# ML estimates for real and hypothetical materials (not simulated directly)

Calculations on SrMoAs₂ (I-42d, No. 122) with ML-r²SCAN+rVV10 yield a R at λ = 550 nm of 38.6 %.

Calculations on HfMo₃W₄N₁₁ (P312, No. 149) with ML-DFT (r2SCAN) yield a R at λ = 550 nm of 38.9 %.